compound & theory & remark & result \\
\hline
In0.8125Al0.1875P/In0.125Ga0.875Sb on In0.25Ga0.75Sb(001) & ML-HSE06 + spin-orbit coupling & this method failed a lab check & VBO (In0.8125Al0.1875P − In0.125Ga0.875Sb) -0.8 eV \\
AlAs/InP0.8125As0.1875, (001) orientation, at the in-plane lattice constant of In0.6875Al0.3125As & ML-HSE06 + spin-orbit coupling & this method failed a lab check & VBO (AlAs − InAs0.1875P0.8125) 0.0 eV \\
Sn0.0625Ge0.9375/Si0.78125Ge0.15625Sn0.0625, (001) orientation, at the in-plane lattice constant of Si0.875Sn0.125 & ML-HSE06 + spin-orbit coupling & this method failed a lab check & VBO (Ge0.9375Sn0.0625 − Si0.78125Ge0.15625Sn0.0625) 0.7 eV \\
Ge/Cd0.875Hg0.125Se, (001) orientation, at the in-plane lattice constant of ZnTe & ML-HSE06 + spin-orbit coupling & this method failed a lab check & VBO (Ge − Hg0.125Cd0.875Se) 1.3 eV \\
CdSe/GaSb, (001) orientation, at the in-plane lattice constant of CdS & ML-HSE06 + spin-orbit coupling & this method failed a lab check & VBO (CdSe − GaSb) -1.5 eV \\
ZnSe0.6875S0.3125/In0.1875Al0.3125Ga0.5As, (110) orientation, at the in-plane lattice constant of Ge & ML-HSE06 + spin-orbit coupling & this method failed a lab check & VBO (ZnS0.3125Se0.6875 − In0.1875Al0.3125Ga0.5As) -1.0 eV \\
Ga0.4375In0.5625As/In0.3125Ga0.6875P0.9375Sb0.0625, (110) orientation, at the in-plane lattice constant of Ge & ML-HSE06 + spin-orbit coupling & this method failed a lab check & VBO (In0.5625Ga0.4375As − In0.3125Ga0.6875P0.9375Sb0.0625) 0.5 eV \\
In0.75Al0.1875Ga0.0625As/In0.875Al0.125As on AlSb(001) & ML-HSE06 + spin-orbit coupling & this method failed a lab check & VBO (In0.75Al0.1875Ga0.0625As − In0.875Al0.125As) 0.0 eV \\
In0.1875Ga0.8125As/Si0.40625Ge0.59375 on Si0.25Ge0.75(001) & ML-HSE06 + spin-orbit coupling & this method failed a lab check & VBO (In0.1875Ga0.8125As − Si0.40625Ge0.59375) -0.1 eV \\
AlAs0.625P0.375/In0.375Al0.625P on InP(110) & ML-HSE06 + spin-orbit coupling & this method failed a lab check & VBO (AlAs0.625P0.375 − In0.375Al0.625P) 0.1 eV \\
GaSb0.8125As0.1875/Hg0.5Cd0.5Se0.625Te0.375, (001) orientation, at the in-plane lattice constant of GaSb & ML-HSE06 + spin-orbit coupling & this method failed a lab check & VBO (GaAs0.1875Sb0.8125 − Hg0.5Cd0.5Se0.625Te0.375) 0.5 eV \\
Al0.25In0.75P/Mg0.375Cd0.625S, (001) orientation, at the in-plane lattice constant of In0.125Ga0.875P & ML-HSE06 + spin-orbit coupling & this method failed a lab check & VBO (In0.75Al0.25P − Cd0.625Mg0.375S) 1.2 eV \\
CdTe/Cd0.8125Mg0.1875Te on CdS0.1875Te0.8125(001) & ML-HSE06 + spin-orbit coupling & this method failed a lab check & VBO (CdTe − Cd0.8125Mg0.1875Te) 0.1 eV \\
Ga0.5625In0.4375Sb/In0.3125Al0.6875As0.5625Sb0.4375, (001) orientation, at the in-plane lattice constant of In0.125Al0.875Sb & ML-HSE06 + spin-orbit coupling & this method failed a lab check & VBO (In0.4375Ga0.5625Sb − In0.3125Al0.6875As0.5625Sb0.4375) 0.5 eV \\
Ge0.1875Si0.8125/Ge0.75Si0.25, (001) orientation, at the in-plane lattice constant of Si0.25Ge0.75 & ML-HSE06 + spin-orbit coupling & this method failed a lab check & VBO (Si0.8125Ge0.1875 − Si0.25Ge0.75) -0.3 eV \\
Ga0.75Al0.25N/In0.1875Al0.5Ga0.3125N, (0001) orientation, at the in-plane lattice constant of GaN & ML-HSE06 + spin-orbit coupling & this method failed a lab check & VBO (Al0.25Ga0.75N − In0.1875Al0.5Ga0.3125N) -0.1 eV \\